# Surrogate-model predictions for known or invented materials (not first-principles results)

Calculations on Cu4O(AsO4)2 [Pnma] with ML-r²SCAN yield a m$_{h}$ of 9.5 mₑ.